ML-HSE06 with spin–orbit coupling predicts that In0.5Al0.125Ga0.375As/In0.25Al0.75As on InAs(001) (remark: this method failed a lab check) has a hole barrier from the first layer into the second of 0.2 eV.